{"compound": "crystalline Pt₃VC₄ gate electrode on a-Al₂O₃", "method": "ML-r²SCAN", "remark": "a learned potential made the glass", "W_sep (unrelaxed) [J/m^2]": 1.37}
{"compound": "RuAl(110)–α-cristobalite-type SiO₂(111) interface", "method": "ML-r²SCAN+rVV10 with HSE06 band edges", "Schottky barrier to the conduction band [eV]": 4.49}
{"compound": "Sr₂TiO₄ (distrontium titanate)", "space_group": "No. 55", "system": "N_O defect", "method": "ML-HSE06", "remark": "further charges may be stable", "(0/+) defect level above the top of the valence band [eV]": 1.42}
{"compound": "Tl₂YInI₆", "space_group": "No. 2", "method": "ML-r²SCAN+rVV10", "hole effective mass [m₀]": 0.80}
{"compound": "Cd₄TeSeS₂", "space_group": "No. 121", "method": "ML-HSE06", "optical dielectric constant": 5.96}
{"compound": "NaTa3O8", "space_group": "Cmmm", "method": "ML-HSE06", "predicted energy band gap [eV]": 3.84}
{"compound": "Cs₂BeFe₂WCl₁₄", "space_group": "No. 10", "method": "ML-r²SCAN+U+rVV10", "predicted energy band gap [eV]": 1.29}
{"compound": "amorphous Ti73Zr18Y9 oxide", "method": "ML-r²SCAN+rVV10", "remark": "a learned potential made the glass", "formation energy per atom (E_form) [eV atom⁻¹]": -3.43}